These calculated values have been blurred a little, so none is exact

At the approximate HSE06 level, the O vacancy as a nearest neighbour of N substituting for O in monoclinic HfO2 shows a ε(0/-1) above the valence band maximum of 4.67 eV.
According to approximate HSE06, Ga occupying one Cd site in the first coordination shell of Ga substituting for Cd in zinc-blende CdTe has a transition level above valence band (+2/0) of 1.74 eV.
According to approximate HSE06, Hf on the Al site next to a Mg_Al substitution in theta-Al2O3 has a ε(+1/0) referenced to the valence band edge of -0.05 eV.
According to approximate HSE06, the Cl_S-V_S complex in 2H-WS2 [P63/mmc] has a transition level above valence band (0/-1) of 0.54 eV.
According to approximate HSE06, a complex of the O monovacancy and H at an interstitial site at nearest-neighbour separation in cubic Y2O3 has a ε(-1/-2) referenced to the valence band edge of 5.43 eV.
At the approximate HSE06 level, a vacant Ti site immediately neighbouring the Nb-on-Ti substitution in anatase (TiO2) (remark: the host may rearrange around Nb_Ti–v_Ti(+2); the host may rearrange around Nb_Ti–v_Ti(+1)) shows a +2/+1 charge-state transition energy above the VBM of 0.8 eV.
At the approximate HSE06 level, the 1NN complex of the H_i defect with the N-on-O substitution in zircon-type HfSiO4 shows a E(+2/0) − E_VBM of 1.92 eV.
At the approximate HSE06 level, an As_Ga substitution next to magnesium replacing a gallium atom in zinc-blende GaAs shows a +1/0 level, VBM-referenced of 0.48 eV.
At the approximate HSE06 level, a vacancy of La next to a vacancy of O in rhombohedral LaAlO3 [R-3c] shows a ε(-2/-3) above the valence band maximum of 5.17 eV.
At the approximate HSE06 level, Li replacing a Be atom in α-BeO shows a +1/0 charge-state transition energy above the VBM of -0.58 eV.
At the approximate HSE06 level, the Re_Mo-H_i complex in bulk 2H-MoS2 shows a E(+2/0) − E_VBM of 0.46 eV.
At the approximate HSE06 hybrid DFT level, a defect pair of vanadium at the Si position and a vacant C site in 4H-silicon carbide shows a transition level above valence band (-1/-2) of 2.38 eV.
At the approximate HSE06 level, the F_O-V_Si pair in alpha-quartz SiO2 shows a ε(0/-1) above the valence band maximum of 3.66 eV.
According to approximate HSE06, the Al vacancy in wurtzite AlN (remark: v_Al can rearrange into a lower defect) has a location of ε(-2/-3) above the valence band edge of 3.04 eV.
At the approximate HSE06 level, Li in place of one Mg atom paired with a missing Mg atom in B1 MgO shows a ε(-1/-2) above the valence band maximum of 1.43 eV.
At the approximate HSE06 level, a nearest-neighbor pair of a missing nitrogen atom and tin on the gallium site in wurtzite GaN shows a +2/+1 thermodynamic level (from VBM) of 2.03 eV.
At the approximate HSE06 level, a complex of sulfur at a phosphorus site and a missing indium atom in zinc-blende InP [F-43m] (remark: S_P–v_In(+4) can rearrange into a lower defect; the host may rearrange around S_P–v_In(+4); S_P–v_In(+1) can rearrange into a lower defect; S_P–v_In can rearrange into a lower defect; at or just beyond a band edge in HSE06) shows a transition level for +4/+1 relative to the VBM of -0.26 eV.
At the approximate HSE06 level, interstitial oxygen paired with interstitial oxygen in baddeleyite (ZrO2) (remark: O_i–O_i(0) is lower with its parts further apart) shows a transition level above valence band (0/-2) of 2.25 eV.
According to approximate HSE06, the first-neighbour pair formed by one B atom in place of a host Si atom and one Al atom in place of a host Si atom in silicon has a location of ε(-1/-2) above the valence band edge of 0.44 eV.
According to approximate HSE06, a missing Zn atom beside a Cl atom occupying a Te site in zinc-blende ZnTe has a transition level for 0/-1 relative to the VBM of 0.55 eV.
According to approximate HSE06, Mg replacing a Si atom next to O at a N site in β-Si3N4 has a ε(+1/0) referenced to the valence band edge of 0.46 eV.
At the approximate HSE06 level, the nearest-neighbour configuration of Mg substituting for Hf and an interstitial H atom in Hf0.5Zr0.5O2 in hafnia's polar orthorhombic form, with Hf and Zr in alternate (001) planes shows a transition level for -1/-3 relative to the VBM of 4.42 eV.
According to approximate HSE06, the C_N substitutional defect next to C at a site normally held by N in Si2N2O [Cmc21] has a transition level above valence band (+2/0) of 0.38 eV.
At the approximate HSE06 level, an empty Zn lattice site as a nearest neighbour of substitutional Ag on the Zn site in zinc-blende ZnS (remark: the host may rearrange around Ag_Zn–v_Zn(0); Ag_Zn–v_Zn can rearrange into a lower defect) shows a transition level for 0/-1 relative to the VBM of 0.71 eV.